NiPdSn2 in P21/m, (100) surface
functional: ML-RPBE
RPBE adsorption energy of C: 3.59 eV

Ca₂Si₂H₃CSe₄ in Amm2, orthorhombic, (1 0 2) surface
functional: ML-RPBE
RPBE adsorption energy of H: 0.00 eV

La₅GaSb₂ in I4/mcm, tetragonal, (1 0 1) surface
functional: ML-RPBE
*OH adsorption energy ΔE from RPBE: -2.33 eV

NiGaRhO4 in P4122, (001) surface
functional: an ML model of the study of adsorption in HSE06 (starting from r2SCAN's structures)
E_ads of OH (HSE06): 0.05 eV